{"compound": "Mo (110) on a LiGaO₂ (100) substrate", "method": "ML-r2SCAN+rVV10", "remark": "this method failed a lab check", "work of separation [J/m²]": 2.51}
{"compound": "Nd10Re2Tc3N15", "space_group": "Immm", "system": "(101) surface", "method": "ML-PBEsol", "surface energy [J/m²]": 1.49}
{"compound": "CrAlPb₂O₆", "space_group": "P6₃mc, #186", "system": "(10-10) slab", "method": "ML-r2SCAN", "surface energy [J/m²]": 0.70}
{"compound": "Sb₄SeO₅", "space_group": "Pmn2₁, #31", "method": "ML-r2SCAN+rVV10", "bulk modulus [GPa]": 26.4}
{"compound": "SnOs8PbO24", "space_group": "P2/m", "method": "ML-r2SCAN+U", "energy of formation [eV per atom]": -1.18}
{"compound": "Sb₂Te (0001) (P-3m1)/TlCl (100) (Pm-3m) stack", "method": "ML-r2SCAN+rVV10", "remark": "this method failed a lab check", "work of separation [J/m²]": 0.25}
{"compound": "Mg₂₃.₇La₁₅.₈Zr₄.₄O₅₆.₁ glass", "method": "ML-r2SCAN+rVV10", "remark": "a learned potential made the glass", "density [g/cm³]": 4.86}
{"compound": "kamchatkite (KCu₃O₉S₂Cl)", "space_group": "Pnma, #62", "method": "ML-HSE06", "electronic permittivity": 2.93}
{"compound": "monolayer GaTe on TiSe2", "method": "ML-r2SCAN+rVV10", "unrelaxed work of separation [J/m²]": 0.25}
{"compound": "In₂CaBa₂P₄", "space_group": "C2/m, #12", "system": "(010) slab, from the bulk band edges", "method": "ML-HSE06", "ionization potential [eV]": 3.89}
{"compound": "film of PdH on AlN (000-1)", "method": "ML-r2SCAN with HSE06 band edges", "remark": "this method failed a lab check", "electron barrier [eV]": 2.50}
{"compound": "MgAl₂O₄ (100) (Fd-3m) covered by LiF (100) (Fm-3m), coincidence cell 3", "method": "ML-r2SCAN+rVV10 with HSE06 band edges", "valence offset (film less substrate) [eV]": -1.49}
{"compound": "Si–Zr–O–N glass (34.2 at.% Si, 3 at.% Zr, 39.6 at.% O and 23.2 at.% N)", "method": "ML-r2SCAN+rVV10", "remark": "a learned potential made the glass", "formation energy [eV/atom]": -2.20}
{"compound": "Ni₃Sc₃GeSi₂", "space_group": "P-62m, #189", "method": "ML-r2SCAN", "bulk modulus [GPa]": 137}
{"compound": "Zn₅MgO₆", "space_group": "P2₁, #4", "system": "Zn–Mg exchange defect, charge: 0", "method": "ML-r2SCAN", "energy to exchange two nearby atoms [eV]": -0.05}
{"compound": "Ga3Si4", "space_group": "R-3m", "system": "Ga and Si on each other's sites, charge: 0", "method": "ML-r2SCAN+rVV10", "energy to exchange two nearby atoms [eV]": 0.12}
{"compound": "TaSnO₄", "space_group": "P2/c, #13", "method": "ML-GW (G0W0@r2SCAN)", "estimated band gap [eV]": 3.73}
{"compound": "Al₁₀Rh₂Sc", "space_group": "Cmcm, #63", "method": "ML-r2SCAN", "energy of formation [eV per atom]": -0.57}
{"compound": "Ba₆SbP₃", "space_group": "I-42d, #122", "system": "neutral barium vacancy, under barium-rich conditions", "method": "ML-r2SCAN+rVV10", "defect formation energy [eV]": 3.33}
{"compound": "RhCaSr", "space_group": "Cmce, #64", "system": "neutral strontium vacancy, under strontium-rich conditions", "method": "ML-r2SCAN", "defect formation energy [eV]": 2.00}
{"compound": "Sb(0001) on LiYF4(112) (scheelite structure)", "method": "ML-r2SCAN+rVV10", "remark": "this method failed a lab check", "work of separation [J/m²]": 0.20}
{"compound": "In0.625Al0.1875Ga0.1875As/In0.6875Al0.3125P on GaP0.375Sb0.625(001)", "method": "ML-HSE06+SOC", "remark": "this method failed a lab check", "electron barrier from the first layer into the second [eV]": 0.59}
{"compound": "bilayer TaAl2Te2", "method": "ML-r2SCAN+rVV10", "remark": "this method failed a lab check", "work of separation [J/m²]": 0.314}
{"compound": "glassy Na₃Al₂ (2.282 g/cc)", "method": "ML-r2SCAN+rVV10", "remark": "a learned potential made the glass", "formation energy [eV/atom]": 0.11}
{"compound": "MgGa", "space_group": "Pm-3m, #221", "system": "Mg–Ga exchange defect, charge: 0", "method": "ML-r2SCAN", "energy to exchange two nearby atoms [eV]": 0.50}
{"compound": "RuNiW", "space_group": "Cm, #8", "method": "ML-r2SCAN", "shear modulus [GPa]": 117}
{"compound": "largely disordered Y₃Rh deposited on amorphous Al₂O₃", "method": "ML-r2SCAN", "remark": "a learned potential made the glass", "unrelaxed work of separation [J/m²]": 4.11}
{"compound": "Rh (001) on a K-terminated KMgF₃ (001) substrate", "method": "ML-r2SCAN+rVV10", "remark": "this method failed a lab check", "work of separation [J/m²]": 0.38}
{"compound": "V₂Zn₄O₉", "space_group": "P2₁, #4", "system": "vanadium vacancy, under the most favorable growth conditions for the defect", "method": "ML-r2SCAN with HSE06 band edges", "remark": "further charges may be stable", "formation energy with Fermi level in mid gap [eV]": 5.68}
{"compound": "CrAlLa₃S₇", "space_group": "P6₃, #173", "method": "ML-HSE06", "estimated band gap [eV]": 1.67}
{"compound": "PtNi₃", "space_group": "Pmmm, #47", "method": "ML-PBEsol", "resistivity at 300 K [μΩ cm]": 3.50}
{"compound": "V₄Ta", "space_group": "I4/m, #87", "system": "(110) slab", "method": "ML-r2SCAN", "work function [eV]": 3.83}